Estimated by a model fitted to DFT

compound  space group  system  method  binding energy Eb (neutral defects, energy cost of separating the pair) [eV]
monoclinic HfO₂  P2₁/c  defect pair of nitrogen incorporated on the oxygen sublattice and scandium incorporated on the hafnium sublattice  estimated HSE06  1.64